Crystal, Space group, Method, Smallest principal plasma frequency [eV]
RhGaGe, #46, ML-r²SCAN, 4.71
MgZr4VIn4Ir8, #25, ML-r²SCAN, 1.57
Zr2GeIn8, P4/mmm, ML-r²SCAN, 4.04
Cs, #67, ML-r²SCAN, 3.07
Mn5V12FeRu3Pt5, P-4, ML-r²SCAN, 1.97
Fe5Ni2, #63, ML-r²SCAN, 5.89
Ta5B2P, #140, ML-r²SCAN, 3.39
PtPd2Au6, C2/m, ML-r²SCAN, 5.56